Surrogate-model predictions

estimated HSE06 run on bixbyite indium sesquioxide, nitrogen-for-oxygen substitution neighboring an yttrium-for-indium substitution finished: binding energy Eb (EF = Ev + Eg/2, positive if bound) = 0.11 eV
ML-estimated HSE06 run on HZO (HfZrO₄) (space group Pc), cadmium-for-hafnium substitution neighboring a titanium-for-hafnium substitution, ordered arrangement of the alloy atoms finished: binding energy Eb (neutral pair from neutral constituents, positive if bound) = 0.39 eV
estimated HSE06 run on InGaZnO4 (space group P2/m), B on In's site next to Be on Ga's site, an ordered alloy finished: binding energy Eb (B_{In} (q = 0) + Be_{Ga} (q = -1) → (B_{In}–Be_{Ga}) (q = -1), positive if bound) = 0.05 eV
ML-HSE06 run on 4H-silicon carbide (space group P6₃mc), germanium-for-silicon substitution neighboring an antimony-for-carbon substitution finished: binding energy Eb (neutral pair from neutral constituents, positive if bound) = -0.14 eV
ML-estimated HSE06 run on zinc-blende InP (space group F-43m), Cl on P's site next to Sn on In's site finished: binding energy Eb (neutral pair from neutral constituents, positive if bound) = 0.51 eV
ML-estimated HSE06 run on sapphire (aluminium oxide), germanium-for-aluminum substitution neighboring copper in an interstitial position finished: binding energy Eb (Ge_{Al} (q = -1) + Cuᵢ (q = -1) → (Ge_{Al}–Cuᵢ) (q = -2), positive if bound) = 1.55 eV
estimated HSE06 run on C (space group Fd-3m), Sb on C's site next to interstitial Li finished: binding energy Eb (Sb_{C} (q = +1) + Liᵢ (q = -1) → (Sb_{C}–Liᵢ) (q = 0), positive if bound) = 3.33 eV
ML-estimated HSE06 run on zinc(II) oxide (ZnO), oxygen vacancy defect neighboring potassium in an interstitial position finished: binding energy Eb (v_{O} (q = 0) + Kᵢ (q = +1) → (v_{O}–Kᵢ) (q = +1), positive if bound) = 0.17 eV
estimated HSE06 run on CaF2 (space group Fm-3m), Ba on Ca's site next to interstitial H finished: binding energy Eb (neutral pair from neutral constituents, positive if bound) = 0.05 eV
ML-HSE06 run on silicon (Si), manganese in an interstitial position neighboring manganese in an interstitial position finished: binding energy Eb (Mnᵢ (q = 0) + Mnᵢ (q = +1) → (Mnᵢ–Mnᵢ) (q = +1), positive if bound) = 1.04 eV
estimated HSE06 run on beta-Si3N4 (space group P63/m), Ga on N's site next to Zr on Si's site finished: binding energy Eb (Ga_{N} (q = -1) + Zr_{Si} (q = 0) → (Ga_{N}–Zr_{Si}) (q = -1), positive if bound) = 0.68 eV
ML-estimated HSE06 run on wurtzite AlN (space group P63mc), Nb on Al's site next to a vacancy of Al finished: binding energy Eb (Nb_{Al} (q = +1) + v_{Al} (q = -3) → (Nb_{Al}–v_{Al}) (q = -2), positive if bound) = 2.21 eV